Surrogate-model predictions

| Crystal | Theory | Remark | Separation work [J m⁻²] |
|---|---|---|---|
| Rh (111)/CaMg2N2 (0001) | ML-r2SCAN+rVV10 | this method failed a lab check: work of separation | 1.9 |
| Ti3InN (111)/ZnGa2O4 (111) | ML-r2SCAN+rVV10 | this method failed a lab check: work of separation | 3.4 |
| α-W (111)/Dy (10-10) | ML-r2SCAN+rVV10 | - | 3.7 |
| CdO (100)/Cu3PSe4 (010) | ML-r2SCAN+rVV10 | - | 0.6 |
| V8N (100)/LaGa2 (10-12) | ML-r2SCAN+rVV10 | - | 3.3 |
| GeAsSe (001)/CaMoO4 (001) | ML-r2SCAN+rVV10 | - | 0.4 |
| Pm-3m TiRu(100) on P-3m1 Ti2O(01-11) | ML-r2SCAN+rVV10 | - | 4.3 |
| Cmcm InVO4(010) on F-43m GaAs(110) | ML-r2SCAN+rVV10 | - | 1.2 |
| Al (100)/Mo (100) | ML-r2SCAN+rVV10 | - | 4.7 |
| I4/mcm Mo2B(001) on Fm-3m InTe(100) | ML-r2SCAN+rVV10 | - | 2.5 |
| Fddd RuAl2(101) on Pnma PbBr2(001) | ML-r2SCAN+rVV10 | - | 0.7 |
| CuAu (101)/SiSe2 (110) | ML-r2SCAN+rVV10 | this method failed a lab check: work of separation | 0.4 |